Estimated by a model fitted to DFT

Task: estimate the ML-HSE06 result for one Sc atom in place of a host Ga atom paired with W occupying one Ga site at nearest-neighbour distance in wurtzite GaN.
Answer: equilibrium binding energy at mid-gap 0.15 eV

Task: estimate the surrogate HSE06 result for the As_In-La_In complex in InGaZnO4 (P2/m) (an ordered alloy).
Answer: binding energy for all-neutral constituents 0.3 eV

Q: What does ML-estimated HSE06 give for lutetium replacing a hafnium atom paired with an extra, interstitial oxygen atom in polar orthorhombic HfO2 (Pca21)?
A: The energy released by the reaction Lu_Hf(-1) + O_i(+2) → Lu_Hf–O_i(+1) is 0.72 eV.

Task: estimate the surrogate HSE06 result for the 1NN complex of the V_O defect with an interstitial Li atom in corundum (Al2O3).
Answer: charge-neutral pair binding energy 2.6 eV